Estimates from a network trained on simulations for materials that may not exist.

[ML-DFT (r2SCAN)] La2Ir3SnGe4 [P-4m2]: density of states at the Fermi energy = 0.493 per eV per atom
[ML-DFT (r2SCAN)] SrSn5Ag7 [Imm2, orthorhombic]: density of states at the Fermi energy = 0.327 per eV per atom
[ML-r2SCAN+rVV10] Ta2Se3O [P-6m2, hexagonal]: density of states at the Fermi energy = 0.430 per eV per atom
[ML-DFT (r2SCAN)] GaTi2O4 [Fd-3m, cubic]: density of states at the Fermi energy = 0.263 per eV per atom
[ML-DFT (r2SCAN)] Ba12Ni2Ir5 [C2/m]: density of states at the Fermi energy = 0.555 per eV per atom
[ML-DFT (r2SCAN)] LaPd3Ga2 [P6/mmm, hexagonal]: density of states at the Fermi energy = 0.454 per eV per atom
[ML-DFT (r2SCAN)] Pr2Mn3Cu9As7 [P-6, hexagonal]: density of states at the Fermi energy = 0.088 per eV per atom
[ML-DFT (r2SCAN)] Y2WIrSi2O [Cm, monoclinic]: density of states at the Fermi energy = 0.376 per eV per atom
[ML-DFT (r2SCAN)] Sc10MnIn8Fe7Ni2 [R3m, rhombohedral]: density of states at the Fermi energy = 0.597 per eV per atom
[ML-DFT (r2SCAN)] Rh4YAl5 [P4/mmm, tetragonal]: density of states at the Fermi energy = 0.316 per eV per atom
[ML-DFT (r2SCAN)] Hf2NbSn [I-4m2, tetragonal]: density of states at the Fermi energy = 0.83 per eV per atom
[ML-DFT (r2SCAN)] Ca6TeMn [I4/mmm, tetragonal]: density of states at the Fermi energy = 0.705 per eV per atom
[ML-DFT (r2SCAN)] MnRuAu [Cmcm, orthorhombic]: density of states at the Fermi energy = 0.501 per eV per atom
[ML-DFT (r2SCAN)] ZrV2Ir3 [P4/mmm]: density of states at the Fermi energy = 0.681 per eV per atom
[ML-DFT (r2SCAN)] In4Ir3Zn [I4/mmm, tetragonal]: density of states at the Fermi energy = 0.357 per eV per atom
[ML-DFT (r2SCAN)] Mg2Co6IrPt7 [P3m1, trigonal]: density of states at the Fermi energy = 0.595 per eV per atom